* ZnGeAs2(110) covered by β-MoTe2(001): ML-r²SCAN+rVV10 with HSE06 band edges (remark: this method failed a lab check) electron Schottky barrier 0.69 eV
* InN(11-20) covered by PdTe2(0001): ML-r²SCAN+rVV10 with HSE06 band edges (remark: this method failed a lab check) electron Schottky barrier -0.70 eV
* Fm-3m VN(100) on P63mc MgTe(11-20): ML-r²SCAN+rVV10 with HSE06 band edges (remark: this method failed a lab check) electron Schottky barrier 1.61 eV
* Ca4As2O(001) covered by AuSn4(001): ML-r²SCAN+rVV10 with HSE06 band edges (remark: this method failed a lab check) electron Schottky barrier 0.89 eV